Surrogate-model predictions

- 4H-SiC, extra Cu atom between lattice sites next to interstitial N: ML-estimated HSE06 (remark: shallow levels aren't counted) thermodynamic +2/+1 level above the valence band 0.35 eV
- ZrSiO4 in I41/amd, Al migration by the interstitial mechanism, zircon-type, charge +1: surrogate r2SCAN long-range migration barrier 0.54 eV
- InGaZnO4 in P2/m, beryllium in place of one zinc atom next to strontium replacing a gallium atom, an ordered alloy: ML-predicted HSE06 binding energy (positive if they attract) (Be_Zn(0) + Sr_Ga(-1) → Be_Zn–Sr_Ga(-1)) 0.35 eV
- SiGe, ordered as zinc blende (the real alloy is random), nearest-neighbor pair of a nitrogen interstitial and carbon on the silicon site: ML-estimated HSE06 binding energy of the pair in charge state 0 0.83 eV
- Hf0.5Zr0.5O2 in hafnia's polar orthorhombic form, with Hf and Zr in alternate (001) planes, 1NN complex of Sc on the Hf sublattice with a single P atom replacing O: ML-estimated HSE06 neutral binding energy 2.59 eV
- zinc-blende GaAs, complex of As substituting for Ga and Be on the Ga sublattice at nearest-neighbour separation: estimated HSE06 (remark: shallow levels aren't counted) 0/-1 transition level relative to the CBM (downward) 0.26 eV
- diamond, Ru atom at an interstitial site [+2]: ML-predicted HSE06 migration enthalpy 3.65 eV
- AlAs in F-43m, mobile interstitial S with charge 0, zinc-blende: ML-estimated r2SCAN activation energy for migration 1.11 eV
- monoclinic HfO2 in P21/c, Si on Hf's site next to interstitial Ni: ML-predicted HSE06 (remark: shallow levels aren't counted) energy of the +3/+2 transition above the valence band top 1.23 eV
- hexagonal La2O3, Sn_La-H_i pair: ML-HSE06 binding energy (positive if they attract) (Sn_La(-1) + H_i(-1) → Sn_La–H_i(-2)) 0.29 eV
- wurtzite GaN, Zr in place of one Ga atom paired with interstitial Ga: ML-HSE06 (remark: shallow levels aren't counted) transition level above valence band (+2/+1) 2.79 eV
- wurtzite BeO, nearest-neighbour pair of the Ge-on-Be substitution and substitutional Y on the Be site: surrogate HSE06 complex binding energy, Ge_Be(+2) + Y_Be(+1) → Ge_Be–Y_Be(+3) -1.3 eV
- cuprite Cu2O, Ag on Cu's site next to Na on Cu's site: surrogate HSE06 pair binding energy at total charge +1 0.11 eV
- HfSiO4 in I41/amd, Be on Hf's site next to N on O's site: surrogate HSE06 association energy for Be_Hf(-1) + N_O(+1) → Be_Hf–N_O(0) 3.04 eV
- monoclinic ZrO2, In_Zr substitutional defect in the first coordination shell of the Si_Zr substitutional defect: estimated HSE06 binding energy of the complex formed via In_Zr(-1) + Si_Zr(0) → In_Zr–Si_Zr(-1) 0.37 eV
- orthorhombic Si2N2O, +3 state of interstitial Co atoms: estimated r2SCAN migration barrier 0.73 eV
- anatase TiO2 in I41/amd, nearest-neighbour configuration of one Ca atom in place of a host Ti atom and the La_Ti substitutional defect: ML-estimated HSE06 (remark: shallow levels aren't counted) ε(-1/-3) − E_V 1.43 eV
- wurtzite AlN in P63mc, single B atom replacing Al directly beside O occupying one N site: estimated HSE06 binding energy (attraction positive) for B_Al(0) + O_N(+1) → B_Al–O_N(+1) 0.73 eV
- zinc-blende GaP, complex of Ge occupying one Ga site and the Ga monovacancy at nearest-neighbour separation: surrogate HSE06 (remark: shallow levels aren't counted) (-1/-2) level measured from the valence band maximum 0.83 eV
- silicon, nearest-neighbor pair of substitutional Al on the Si sublattice and Ag on the Si site: estimated HSE06 (remark: shallow levels aren't counted) transition level above valence band (0/-1) 0.62 eV
- β-Ga2O3, Ca_Ga substitutional defect and one W atom in place of a host Ga atom on neighbouring sites: estimated HSE06 binding energy of the neutral pair 3.29 eV
- rhombohedral LaAlO3, Ga_Al-V_La pair: ML-predicted HSE06 charge-conserving binding energy for Ga_Al(0) + v_La(0) → Ga_Al–v_La(0) 0.13 eV
- fluorite CaF2, Ga_Ca-Na_i complex: surrogate HSE06 (remark: shallow levels aren't counted) position of the 0/-2 level above the VBM 8.65 eV
- bulk hexagonal BN, Ga_B substitution next to oxygen replacing a nitrogen atom: estimated HSE06 neutral-state association energy 2.52 eV